Surrogate-model predictions for possibly hypothetical materials (not simulated directly):

With ML-r²SCAN, we obtain for YNi2Ga [Pnma] an electrical resistivity at 300 K of 45 μΩ-cm.

Calculations on Cs2La5Cu3Bi10S25 [P2/m] with ML-r²SCAN yield a shear modulus of 21 GPa.

Calculations on Sr(001) on PbO(001) (litharge structure) with ML-r2SCAN+rVV10 with HSE06 band edges yield a Schottky barrier Φ<sub>n</sub> of 0.0 eV.

Calculations on La-Mg-Si-O glass (cation ratio La:Mg:Si = 50:44:6) with ML-r²SCAN (remark: a learned potential made the glass) yield a low-frequency dielectric constant of 19.